Estimates for ideal, clean interfaces

| crystal | theory | remark | ideal work of separation (W_sep) [J m-2] |
|---|---|---|---|
| R-3c Ti2O3(01-12) on Pm-3m LaAlO3(100) | ML-predicted r2SCAN+rVV10 | this method failed a lab check: work of separation | 2.71 |
| tetragonal ZrSiS(001)/cubic LaRu2(110) junction | ML-predicted r2SCAN+rVV10 | - | 1.99 |
| monoclinic Ni5Ge3(100)/tetragonal Nb4N5(100) junction | ML-predicted r2SCAN+rVV10 | - | 2.73 |
| rhombohedral Tl2O(0001)/cubic BP(100) junction | ML-predicted r2SCAN+rVV10 | - | 0.46 |